Predictions of a model fitted to DFT for materials that may not exist (not calculations):

monoclinic Cs₂Cd₄ZnPbSe₈ (C2/c), temperature: 300
functional: ML-r²SCAN+rVV10
mean lattice thermal conductivity with one isotope of each element at 300 K by the Boltzmann equation in r2SCAN: 0.4 W/(m K)

Ac2SnS5 (Pbam)
functional: ML-r²SCAN+rVV10
mean lattice thermal conductivity with one isotope of each element at 300 K by the Boltzmann equation in r2SCAN: 2.3 W/(m K)

tetragonal In₂AlSb₃ (I4̄m2), at 300 kelvin
functional: ML-r²SCAN+rVV10
isotopically pure lattice thermal conductivity: 12 W/(m K)

monoclinic Ca₃Co₂Cl₂O₅ (P2₁/c)
functional: ML-r²SCAN
mean lattice thermal conductivity with one isotope of each element at 300 K by the Boltzmann equation in r2SCAN: 2.3 W/(m K)

tetragonal Ba₁₆Zr₇MoO₃₂ (P4/mmm), temperature: 300
functional: ML-r²SCAN
mean lattice thermal conductivity with one isotope of each element at 300 K by the Boltzmann equation in r2SCAN: 2.2 W/(m K)

rhombohedral Cs₁₄Sc₂Zn₇O₂₄ (R3̄), at 300 kelvin
functional: ML-r²SCAN+U
isotopically pure lattice thermal conductivity: 0.7 W/(m K)

orthorhombic Ba₃HfS₅ (Pnma), at 300 kelvin
functional: ML-r²SCAN+rVV10
isotopically pure lattice thermal conductivity: 1.0 W/(m K)

tetragonal BaNbO₂P (P4mm), at 300 kelvin
functional: ML-r²SCAN
isotopically pure lattice thermal conductivity: 9 W/(m K)

orthorhombic HfGeSe₃ (Amm2), at 300 kelvin
functional: ML-r²SCAN
isotopically pure lattice thermal conductivity: 4 W/(m K)

C11H6ClMnO4S (P-1)
functional: ML-r²SCAN
mean lattice thermal conductivity with one isotope of each element at 300 K by the Boltzmann equation in r2SCAN: 1.4 W/(m K)

triclinic ordered Zn₀.₅Cd₀.₅Ga₂SnP₄ (P1̄)
functional: ML-r²SCAN
mean lattice thermal conductivity with one isotope of each element at 300 K by the Boltzmann equation in r2SCAN: 30 W/(m K)

tetragonal ordered LaY₃Te₄.₅S₁.₅ (P4/mbm), at 300 kelvin
functional: ML-r²SCAN
isotopically pure lattice thermal conductivity: 1.0 W/(m K)

cubic Pm₂Se₃ (Ia3̄), at 300 kelvin
functional: ML-r²SCAN
isotopically pure lattice thermal conductivity: 2.8 W/(m K)

monoclinic ordered Cs₂Hg₁.₅Zn₁.₅SiTe₆ (C2/c), temperature: 300
functional: ML-r²SCAN
mean lattice thermal conductivity with one isotope of each element at 300 K by the Boltzmann equation in r2SCAN: 0.24 W/(m K)

tetragonal KSr₄Sb₃O (I4/mcm), at 300 kelvin
functional: ML-r²SCAN+rVV10
isotopically pure lattice thermal conductivity: 1.7 W/(m K)

monoclinic Tl₂Ag₂ZrS₄ (C2/m), temperature: 300
functional: ML-r²SCAN+rVV10
mean lattice thermal conductivity with one isotope of each element at 300 K by the Boltzmann equation in r2SCAN: 0.6 W/(m K)